Note: every value here is a machine-learned estimate of the named method's result; none was calculated or measured. Some random noise has been added.

Estimated work of separation (relaxed separated slabs minus the joined interface, per unit area, with the impurity on its preferred side) for Na(110) on TaN-ended TaN(0001) (ε-TaN structure) with 8.6e14 atoms/cm² of B where the two meet (remark: this method has passed no lab check, and failed one on pairs that react) (estimated r2SCAN+rVV10): 1.36 J/m².
For In(101)/rock salt-type HfN(001) with F at 13.4 atoms per nm² between film and substrate (remark: this method has passed no lab check, and failed one on pairs that react), the relaxed film-substrate work of separation at the estimated r2SCAN+rVV10 level of theory is 0.7 J/m2.
Entry for the Ir(111)-on-β-YF3-type YF3(111) interface carrying B at 1/3 monolayer coverage (remark: this method failed a lab check: a work of adhesion's change between two substrates): estimated r2SCAN+rVV10 work of separation = about 0.7 J/m2.
The relaxed work of adhesion that estimated r2SCAN assigns to Ni(001)/rock salt-type TiN(001) with 1.2e15 S atoms per square centimetre between film and substrate (remark: not checked against measurements) is 0.9 J/m².
For a layer of Cu(111) on a substrate of B-ended MgB2(10-14) (aluminium diboride structure) with Cr impurities at 4.9e14 cm⁻² sandwiched between them (remark: this method has passed no lab check, and failed one on pairs that react), the estimated r2SCAN+rVV10 relaxed separation work is 2.5 J/m².
Using estimated r2SCAN+rVV10, we find that the impurity-modified work of separation for the Pt(001)/Re-ended rhenium diboride-type ReB2(0001) interface after the addition of S at a coverage of 0.91 ML (remark: this method has passed no lab check, and failed one on pairs that react) is 1.01 J/m2.
For the relaxed work of separation of Ta(110) deposited over Cl at an areal density of 5.9 nm^-2 on Fe2P-type Pd2Si(10-11) (remark: this method has passed no lab check, and failed one on pairs that react), estimated r2SCAN+rVV10 yields about 0.7 J/m2.
Estimated r2SCAN+rVV10 puts the separation energy per unit area (after relaxation, impurity kept on the side that minimizes the energy) for Au(111) deposited over S at an areal density of 12.6 nm^-2 on Sr-ended SrVO3(001) (cubic perovskite structure) (remark: this method has passed no lab check, and failed one on pairs that react) at 0.9 J/m².
For the Sb(0001)/β-gallia-type Al2O3(100) junction incorporating Cl at 1/3 monolayer coverage (remark: this method failed a lab check: a work of adhesion's change between two substrates), the work of separation (relaxed separated slabs minus the joined interface, per unit area, with the impurity on its preferred side) at the estimated r2SCAN+rVV10 level of theory is 0.3 J/m2.
